Output of a DFT surrogate for real and hypothetical materials.

BaLa3Al2 (Pmc21) by ML-r²SCAN → E_form -0.25 eV atom⁻¹
Fe₉Al (P4/nmm) by ML-r²SCAN → E_form -0.07 eV atom⁻¹
CuHgSeI (Pmma) by ML-HSE06+D3 → E_form -0.26 eV atom⁻¹
La₃Ru₂Ga₄ (C2/m) by ML-r²SCAN → E_form -0.58 eV atom⁻¹
Pb3Se2O (P63/mmc) by ML-r2SCAN+rVV10 → E_form -0.78 eV atom⁻¹
Cs9TiO (F-43m) by ML-r²SCAN → E_form -0.30 eV atom⁻¹
CaW₃O₉ (Cmcm) by ML-r²SCAN → E_form -2.48 eV atom⁻¹
CsInSe₂ (Pbca) by ML-r²SCAN → E_form -1.12 eV atom⁻¹